Estimates from a network trained on simulations for possibly hypothetical materials:

rhombohedral CrNi<sub>2</sub>CuO<sub>6</sub> in R3, no. 146; ML-r²SCAN; shear modulus 78 GPa
β-Ga<sub>1.5</sub>Al<sub>0.5</sub>O<sub>3</sub>/β-Al<sub>1.25</sub>In<sub>0.5</sub>Ga<sub>0.25</sub>O<sub>3</sub> heterostructure, strained to β-AlIn<sub>0.25</sub>Ga<sub>0.75</sub>O<sub>3</sub> (−201); an ML model of a dielectric-dependent hybrid+SOC (remark: this method failed a lab check); hole barrier from the first layer into the second -0.15 eV